Machine-learning estimates for known or invented materials (not first-principles results):

| compound | space group | method | remark | band gap Eg including spin-orbit coupling (r2SCAN) [eV] |
|---|---|---|---|---|
| DyMg4O9VZn | P21/c | ML-r2SCAN + SOC | 4f levels left out | 1.72 |